# ML estimates for possibly hypothetical materials (not first-principles results)

formula; symmetry; method; static dielectric constant
YTaO4; I41md; ML-DFT-HSE06; 43
Sc3Ba3P5; R-3c; ML-r²SCAN and r²SCAN+rVV10; 18
Co2Ca3O6; P-4; ML-r²SCAN and HSE06; 19
BeAs2O6; C2/c; ML-DFT-r2SCAN; 6.5
Ca2Ba3O5; C2/m; ML-DFT-r2SCAN; 31
Pt2FeO5; I-4m2; ML-PBEsol+U; 17
InScO3; P63cm; ML-r²SCAN+U and HSE06; 18
Sc2Li2O7; Fd-3m; ML-r²SCAN+U; 22
Li2PO9S2; I4cm; ML-r²SCAN+U and HSE06; 4.6
MnHCl; P4/nmm; ML-DFT-r2SCAN; 9
HfZr2Ti3O12; Pmn21; ML-DFT-r2SCAN; 64
SnGe2S3; Pnma; ML-r²SCAN and r²SCAN+rVV10; 23
tin diiodide; P-3m1; ML-r²SCAN and r²SCAN+rVV10; 30
BMnF5; C2/c; ML-r²SCAN+U and HSE06; 4.9
Hf2Gd2Ba3TeO9; C2/m; ML-DFT-r2SCAN; 29
Bi2Lu2S7; P1; ML-r²SCAN+U and HSE06; 25